Estimates, from a fitted model

# ML-estimated forbidden gap [eV]; ML-estimated dielectric constant; ML-estimated thermal conductivity κ [W/mK]; ML-estimated melting point [kelvin]; ML-estimated linear thermal expansion coefficient [×10⁻⁶ K⁻¹]
RbCaBr3 | 6.45 7.4 0.85 970 33.7
K0.7Tl0.3Fe5S8 | 0.61 15 2.93 1144 16.7
CsVCr3F10 | 3.48 6.4 1.72 1173 14.8
Ga1.75Sb0.25Se0.15 | 0.75 24 7.2 618 14.4
Zn0.8In0.2Te | 1.91 11 2.66 1252 8.3
Ca10Ga6Ge16O51 | 4.99 12 2.76 1619 7.9
Li2TeW0.7S0.3O6 | 4.18 12 1.20 955 20.9
NaZn4P3 | 1.44 17 2.52 1237 19.5
H0.95F0.05Zn2P5O15 | 7.14 6.1 2.33 959 11.7
Cs2HgS2 | 3.31 7.8 0.63 894 26.9
Cd12SnGe3O19 | 2.84 12 2.92 1507 8.6
AgLaGeS4 | 2.85 13 0.81 1261 11.2
CoGd4OS6 | 1.73 19 1.44 1767 11.5
orthorhombic AgPPbSe4 (Pnma) | 1.71 25 0.464 866 16.6
Ba(LiS)2 | 3.79 12 2.47 1641 20.4
Hg3PSe4Br | 2.25 19 0.395 749 23.6
KInO2 | 3.81 10 5.9 1837 13.7
rhombohedral SnNF (R-3m) | 2.63 14 11.9 1397 9.9
Ba0.99Y0.01MnO3 | 2.39 34 2.74 1842 10.7
tetragonal Ce8Sb1.96As0.04S15 (I4_1cd) | 2.05 21 0.96 1735 12.8
Li3VSeS3 | 1.97 7.0 2.18 975 20.0
Zn4.8GaSn0.2O7 | 3.09 9 11.9 1903 5.9
Ga0.95In1.05Se3 | 2.11 11 1.03 1123 9.8
IrBr2O | 1.06 9 2.75 703 21.8
ScRb0.25Tl0.75Te2 | 0.70 23 0.81 1395 18.8
Cs4Co2Se5 | 1.56 7.8 0.75 977 25.9
SrMgGeO4 | 5.40 8 2.73 1869 9.6
Mg6Ga4Fe14O33 | 2.08 14 7.1 1783 8.6
Rb2Pb(IO3)6 | 3.42 12 0.80 724 29.2
MnAs2O7 | 2.20 10 6.0 1131 5.9
Mo0.3Cr0.7O2 | 1.39 19 8.4 1921 6.9
SnSiP8S23 | 2.75 9 1.29 697 17.4